Neural-network predictions

Calculations on Ca$_{3}$In$_{3}$Ni$_{4}$Ge$_{7}$B$_{7}$ (R3m, no. 160) with ML-r2SCAN meta-GGA yield an absorptive part of the interband relative permittivity at 0.5 eV of 36.
With ML-r2SCAN+rVV10, we obtain for CoYN (P3m1, no. 156) an absorptive part of the interband relative permittivity at 0.5 eV of 22.
With ML-r2SCAN meta-GGA, we obtain for Au3Sb2Si2 (C2/m) an absorptive part of the interband relative permittivity at 0.5 eV of 49.
With ML-r2SCAN meta-GGA, we obtain for TiS (titanium monosulfide) (I4$_{1}$md, no. 109) an absorptive part of the interband relative permittivity at 0.5 eV of 38.
Calculations on Ca$_{2}$Ti$_{3}$Zn$_{5}$Ge$_{2}$Ir (C2/m, no. 12) with ML-r2SCAN meta-GGA yield an absorptive part of the interband relative permittivity at 0.5 eV of 42.
With ML-r2SCAN meta-GGA, we obtain for ScAl2Ga (I4/mmm) an absorptive part of the interband relative permittivity at 0.5 eV of 24.
Calculations on Nb$_{2}$Pt$_{3}$Rh$_{3}$ (P6$_{3}$/mmc, no. 194) with ML-r2SCAN meta-GGA yield an absorptive part of the interband relative permittivity at 0.5 eV of 43.
With ML-r2SCAN meta-GGA, we obtain for Pd$_{6}$RhZn$_{5}$ (Immm, no. 71) an absorptive part of the interband relative permittivity at 0.5 eV of 79.